Surrogate-model predictions (not calculations):

Q: What does ML-r²SCAN give for Mn-doped W at 600 K?
A: The free energy of segregation to grain boundaries is -0.65 eV.

Q: What does ML-r²SCAN give for Br-doped Ti at 850 K?
A: The free energy of segregation to grain boundaries is -0.53 eV.

Q: What does ML-r²SCAN give for Ge-doped W at 550 K?
A: The free energy of segregation to grain boundaries is -1.52 eV.

Task: estimate the ML-r²SCAN result for Re-doped Pd at 800 K.
Answer: free energy of segregation to grain boundaries -0.16 eV

Task: estimate the ML-r²SCAN result for Be-doped Ta at 550 K.
Answer: free energy of segregation to grain boundaries -1.79 eV

Q: What does ML-r²SCAN give for Ge-doped W at 400 K?
A: The free energy of segregation to grain boundaries is -1.52 eV.

Q: What does ML-r²SCAN give for O-doped Au at 500 K?
A: The free energy of segregation to grain boundaries is -0.39 eV.

Task: estimate the ML-r²SCAN result for Ti-doped Ni at 600 K.
Answer: free energy of segregation to grain boundaries -0.40 eV

Task: estimate the ML-r²SCAN result for S-doped Al at 800 K.
Answer: free energy of segregation to grain boundaries -1.03 eV

Q: What does ML-r²SCAN give for O-doped Au at 750 K?
A: The free energy of segregation to grain boundaries is -0.35 eV.

Task: estimate the ML-r²SCAN result for C-doped Pd at 800 K.
Answer: free energy of segregation to grain boundaries -0.22 eV

Task: estimate the ML-r²SCAN result for Pb-doped Ag at 450 K.
Answer: free energy of segregation to grain boundaries -0.33 eV